Formula, Space group, Case, Functional, Remark, Result
film of Pm-3m NdHg(100) on R-3c NdAlO3(11-20), -, -, ML-r2SCAN+rVV10 with HSE06 band edges, this method failed a lab check; 4f levels left out, electron Schottky barrier 1.11 eV
triclinic SbPS4 (antimony thiophosphate), #2, "germanium substituting for antimony, at the chemical potential limit most favorable to the defect", ML-r2SCAN+rVV10 with HSE06 band edges, further charges may be stable, defect formation energy at mid-gap 0.56 eV
I-42m Cu2CdSnS4(001) deposited on Fm-3m CaO(100), -, -, ML-r2SCAN+rVV10, this method failed a lab check, work of separation per unit area 0.67 J m-2
SrZnNiO3, Pmmm, -, "ML-r2SCAN+U, with HSE06's ε∞", -, static dielectric constant κ 14.0
rhombohedral BiSbTe3, #160, -, ML-r²SCAN, without LO-TO splitting, ω_max(Γ) 160 cm-1
V3Ni/ZrO2 interface, -, -, ML-r²SCAN, a learned potential made the glass; this method failed a lab check, effective work function of the metal on the dielectric 4.03 eV
Nd2Ga6Si3B, P-62m, -, ML-r²SCAN, -, modulus of rigidity 41.1 GPa
Cu(111)/monolayer SnS2 junction, -, -, ML-r2SCAN+rVV10, -, rigid work of separation 1.96 J m-2
ScAs/GaP(110) contact, -, -, ML-r2SCAN with HSE06 band edges, this method failed a lab check, electron Schottky barrier 1.21 eV
(101) orthorhombic ErCuS2 surface, #62, from the bulk band edges, ML-HSE, 4f levels left out, valence band maximum below the vacuum level 6.12 eV
tetragonal Zn2SnGeP4, #82, tin vacancy, ML-HSE, further charges may be stable, E(+/0) - E_VBM 0.45 eV
rhombohedral In2Te4Rh3Pb2S3, #166, -, ML-r²SCAN, -, bulk elastic modulus 61 GPa